Machine-learning estimates, not calculations

Within surrogate HSE06, the K interstitial and a vacant O site on neighbouring sites in hafnon (HfSiO4) (remark: shallow levels aren't counted) is found to have a (-2/-3) level measured from the valence band maximum of 6.76 eV.

A nearest-neighbor pair of substitutional S on the O sublattice and substitutional Na on the Ti sublattice in anatase TiO2 was studied in ML-predicted HSE06, where its complex binding energy, Na_Ti(-3) + S_O(+4) → Na_Ti–S_O(+1) equals 1.95 eV.

Substitutional Sr on the Zr sublattice beside Ba at a Zr site in monoclinic ZrO2 was studied in surrogate HSE06 (remark: shallow levels aren't counted), where its -2/-4 charge-state transition energy above the VBM equals 2.21 eV.

Within estimated HSE06, a Li_i interstitial beside Zn in place of one C atom in 4H-SiC is found to have a binding energy for Zn_C(0) + Li_i(+1) → Zn_C–Li_i(+1) of 0.93 eV.